Q: What does ML-DFT-r2SCAN give for amorphous Ta-Mg-Si-O (cation ratio Ta:Mg:Si = 62:32:6) (remark: a learned potential made the glass)?
A: The estimated electronic band gap taking tail states into account is 3.78 eV.

Task: estimate the ML-DFT-r2SCAN result for a Va_N⁰ center in SrMg2N2 in No. 140 (N-rich).
Answer: E_form 3.63 eV

Q: What does ML-PBEsol with spin–orbit coupling give for Hf5Sn5Te3Se8 in No. 129?
A: The room-temperature resistivity is 38.8 uOhm cm.

Task: estimate the ML-r²SCAN with HSE06 band edges result for a B_Ge center in chalcopyrite magnesium germanium phosphide (optimal growth conditions for forming the defect) (remark: further charges may be stable).
Answer: formation energy ΔEf with the Fermi level at the center of the bandgap 1.50 eV

Q: What does ML-r²SCAN and r²SCAN+rVV10 give for CsGaSe3 in No. 148?
A: The total (electronic + ionic) dielectric constant is 7.9.

Task: estimate the ML-DFT-r2SCAN result for the largely disordered CaCr/Al2O3 interface, with 4.5 interfacial O atoms per nm² (remark: a learned potential made the glass).
Answer: unrelaxed work of separation 2.75 J m⁻²

Task: estimate the ML-r²SCAN+rVV10 result for CaMgCdIn2Te6 in No. 160.
Answer: effective mass of a hole (m*h) 0.93 m_0

Q: What does ML-DFT-r2SCAN give for the Nb3Ta/HfO2 interface (remark: a learned potential made the glass; this method failed a lab check)?
A: The Φm,eff is 3.74 eV.

Task: estimate the ML-r²SCAN+rVV10 result for the (101) face of In5SiSb3S in No. 20.
Answer: surface energy σ 0.58 J m⁻²

Q: What does ML-DFT-r2SCAN give for Rb3Cr4P7Se8S17 in No. 4?
A: The total (electronic + ionic) dielectric constant is 7.8.

Task: estimate the ML-DFT-r2SCAN result for a Va_Al⁰ center in Fe2Al3 in No. 43 (Al-rich).
Answer: E_form 1.77 eV

Q: What does ML-GW (G0W0 from r²SCAN) give for ordered LiAu2Ga1.5Al1.5O6 in No. 12?
A: The estimated electronic band gap is 2.29 eV.